According to ML-r²SCAN, NiZn₄ (I4/mmm) has a bulk modulus of 117 GPa. At the ML-r²SCAN with HSE06's shift level, amorphous Si47Mg30Ta23 oxide (remark: a learned potential made the glass; this method failed a lab check) shows an estimated Tauc gap of 5.3 eV. At the ML-r²SCAN+rVV10 level, ZrB₂S₄ (C2/c) shows a bulk modulus of 47 GPa. According to ML-r²SCAN, Er21Ta8Si14C12 (C2) has a phonon-limited resistivity at 300 K of 127 μΩ cm. According to ML-r²SCAN+rVV10 with HSE06 band edges, Cu(111) on MgF2(100) (rutile structure) has an electron barrier of 2.8 eV. At the ML-r²SCAN+rVV10 level, C6H6FNO2 (P21/m) (remark: without LO-TO splitting) shows a top optical phonon of 3318 cm-1. At the ML-r²SCAN level, Sb in dilute solid solution in Al (P6₃/mmc) shows a heat of solution from its element of 1.3 eV. According to ML-RPBE, La₂Ni₂Si(130) (Cmcm) has an adsorption energy of O by RPBE of -2.3 eV. At the ML-r²SCAN level, amorphous Ge10Te6Se84 (remark: a learned potential made the glass) shows a static dielectric constant of 9. According to ML-r²SCAN+U, CeNiNpO₆ (P3̄1c) has a mean electron mass of 24 m_e. According to ML-BEEF-vdW, on RPBE's structures, Zr₅Ir(0001) (P6̄2m) has an adsorption energy of H by BEEF-vdW of -1.0 eV. According to ML-r²SCAN+rVV10 with HSE06 band edges, Pb(001)/NaCl(001) has an electron barrier of 2.9 eV.